Estimates for ideal, clean interfaces

## film of hexagonal beryllium (10-11) on cubic Mo3Ge (100)
ML-estimated r²SCAN+rVV10 results
work of separation: 3.76 J m⁻²

## film of orthorhombic YGe (001) on cubic thallium bromide (100)
ML-estimated r²SCAN+rVV10 results
remark: this method failed a lab check: work of separation
work of separation: 0.66 J m⁻²

## film of hexagonal hafnium (10-10) on orthorhombic SrCaSi (100)
ML-estimated r²SCAN+rVV10 results
remark: this method failed a lab check: work of separation
work of separation: 1.73 J m⁻²

## film of monoclinic hafnium triselenide (001) on cubic holmium oxide (110)
ML-estimated r²SCAN+rVV10 results
work of separation: 0.49 J m⁻²